# Machine-learning estimates

Task: estimate the ML-r²SCAN result for Ga7GeRh20Ta6 (Pbam).
Answer: lowest plasma frequency 1.36 eV

Task: estimate the ML-r²SCAN result for PtRh3Si4 (Pm).
Answer: lowest plasma frequency 2.06 eV

Q: What does ML-r²SCAN give for Ni5CuIn4 (P4/mmm)?
A: The lowest plasma frequency is 5.13 eV.

Task: estimate the ML-r²SCAN result for AlCo5 (Cmmm).
Answer: lowest plasma frequency 5.39 eV

Q: What does ML-r²SCAN give for CoEu2S6Sb (P21/c)?
A: The lowest plasma frequency is 0.54 eV.

Q: What does ML-r²SCAN give for Y2Pt (Pnma)?
A: The lowest plasma frequency is 2.02 eV.

Task: estimate the ML-r²SCAN result for Nb2FeTc2MoPd (P4mm).
Answer: lowest plasma frequency 2.51 eV

Q: What does ML-r²SCAN give for AlLa2Pt4Sb3 (P-4m2)?
A: The lowest plasma frequency is 3.27 eV.

Task: estimate the ML-r²SCAN result for Ir2Mn21RuTi7V7Zr7 (I4/m).
Answer: lowest plasma frequency 1.49 eV

Q: What does ML-r²SCAN give for Sn6Ta2O (P21/c)?
A: The lowest plasma frequency is 2.17 eV.

Q: What does ML-r²SCAN give for Sc4AsPSe2 (P2/m)?
A: The lowest plasma frequency is 3.77 eV.

Task: estimate the ML-r²SCAN result for Sc5Ti4Cu2Ge2C2 (P4/mmm).
Answer: lowest plasma frequency 1.55 eV